Properties predicted by machine learning for materials that may not exist (not calculations):

C₁₂H₁₄Cl₄CuF₂O₂ (space group P2₁/c, No. 14) by ML-r2SCAN+rVV10 → bulk modulus 13 GPa
gallium nitride (space group P6₃mc, No. 186), S on the N site by ML-HSE06 hybrid DFT (remark: further charges may be stable) → transition level above valence band (+1/0) 3.2 eV
lithium aluminum telluride (space group I4̄2d, No. 122), Y on the Al site by ML-HSE06 hybrid DFT (remark: further charges may be stable) → transition level above valence band (+1/0) 0.1 eV
germanium monoxide (space group P3m1, No. 156), Zn on the Ge site, growth conditions most conducive to defect formation by ML-r2SCAN with HSE06 band edges (remark: further charges may be stable) → formation energy with Fermi level in mid gap 0.8 eV